{"compound": "Pbam Bi2Al4O9(010) on I4/mmm Ca4Sb2O(001)", "method": "ML-r²SCAN+rVV10 with HSE06 band edges", "valence offset (film less substrate) [eV]": -3.34}